{"formula": "K3OI", "sg": "Pm-3m", "case": "V(K) center", "xc": "an ML model of the study of a defect (r2SCAN+rVV10, against HSE06's band edges, with one trapped carrier's self-interaction removed)", "remark": "further charges may be stable", "defect formation energy E_f (EF at midgap, most favorable chemical potentials) [eV]": 0.64}
{"formula": "SrAs2S4", "sg": "P1", "xc": "ML-HSEsol", "remark": "without LO-TO splitting", "ω_max(Γ) [cm^-1]": 418}
{"formula": "InSiSe3", "sg": "C2/m", "case": "As on Se's site", "xc": "ML-r2SCAN+rVV10 with HSE06 band edges", "remark": "further charges may be stable", "(0/−) CTL above the VBM [eV]": 0.54}
{"formula": "cadmium telluride CdTe", "sg": "F-43m", "case": "In(Cd) center, in the growth that favours it most", "xc": "ML-r2SCAN with HSE06 band edges", "remark": "further charges may be stable", "defect formation energy with EF halfway between the VBM and CBM [eV]": -0.07}
{"formula": "zirconium aluminum phosphide Zr2AlP", "sg": "P63/mmc", "xc": "ML-PBEsol", "elastic shear modulus [GPa]": 64}
{"formula": "Si29Se40S31 glass", "xc": "ML-HSE06", "remark": "a learned potential made the glass", "predicted band gap (tail states excluded) [eV]": 3.23}
{"formula": "largely disordered IrHf–amorphous HfSiO4 interface", "xc": "ML-r2SCAN", "remark": "a learned potential made the glass", "unrelaxed work of separation [J/m2]": 3.19}
{"formula": "barium titanium oxide Ba6TiO8", "sg": "Fm-3m", "xc": "ML-r2SCAN", "enthalpy of formation [eV atom⁻¹]": -2.88}
{"formula": "Ti3InN(110)/hexagonal MoTe2(0001) interface", "xc": "ML-r2SCAN+rVV10", "remark": "this method failed a lab check", "work of interfacial separation [J/m2]": 1.63}
{"formula": "TlTbP2Se6", "sg": "P21", "xc": "ML-r2SCAN and r2SCAN+rVV10", "high-frequency relative permittivity": 7.37}
{"formula": "ordered Sr0.25Ca0.75O", "sg": "Pm-3m", "xc": "ML-r2SCAN, quasi-harmonic to first order", "r²SCAN orientation-averaged coefficient of linear thermal expansion at 300 K [ppm/°C]": 12.8}
{"formula": "crystalline AgHf on amorphous HfO2", "xc": "ML-r2SCAN", "remark": "a learned potential made the glass", "unrelaxed work of separation [J/m2]": 3.04}